BaSSbSe2 (P2_1/c)
functional: ML-HSE06
predicted E_gap: 0.58 eV

CaP2Th (R-3m)
functional: ML-HSE06
predicted E_gap: 0.89 eV

O28S8Sr2Y (I-42m)
functional: ML-HSE06
predicted E_gap: 0.00 eV

FNa2O2Tl (C2/m)
functional: ML-HSE06
predicted E_gap: 2.30 eV

In3Sc8Te9Y4 (R3)
functional: ML-HSE06
predicted E_gap: 0.00 eV

La4Si4O13 (P-1)
functional: ML-HSE06
predicted E_gap: 5.38 eV

DyRbTe3Zn (Cmcm)
functional: ML-HSE06
remark: 4f levels left out
predicted E_gap: 2.04 eV

AgAlTeS (Pmm2)
functional: ML-HSE06
predicted E_gap: 1.31 eV

F6FeLiMg (P-31c)
functional: ML-HSE06
predicted E_gap: 5.28 eV

double perovskite Ba2MgO6U
functional: ML-DD-RSH-CAM with spin-orbit coupling
predicted E_gap: 5.38 eV

sodium orthoborate (P2_1/c)
functional: ML-GW (G₀W₀@r2SCAN)
predicted E_gap: 6.59 eV

ZrSn3O8 (P2/m)
functional: ML-HSE06
predicted E_gap: 3.46 eV

B6Br3H6O (P1)
functional: ML-HSE06
predicted E_gap: 5.01 eV

Br4Co2IrSi (Cm)
functional: ML-HSE06
predicted E_gap: 1.36 eV

Ba5(O2)(PO4)3 (P63/m)
functional: ML-HSE06
predicted E_gap: 1.70 eV

barium calcium tungstate (R-3)
functional: ML-HSE06
predicted E_gap: 4.37 eV

Ta4NiC4 (I4/m)
functional: ML-HSE06
predicted E_gap: 0.00 eV

Zn3(AsO4)2 (C2/c)
functional: ML-HSE06
predicted E_gap: 4.47 eV

Cl4F28Mo7W (Cmmm)
functional: ML-HSE06
predicted E_gap: 1.15 eV

O12Ti4YZn3 (P3m1)
functional: ML-HSE06
predicted E_gap: 0.09 eV

CsGeIBr2 (P4/mbm)
functional: ML-HSE06
predicted E_gap: 0.84 eV

B3O9Sr3Zr (R-3)
functional: ML-HSE06
predicted E_gap: 1.20 eV

Na2Ba3Zr(VO4)4 (P-3)
functional: ML-HSE06
predicted E_gap: 5.14 eV

AgCl6CsOs (P1)
functional: ML-HSE06
predicted E_gap: 1.48 eV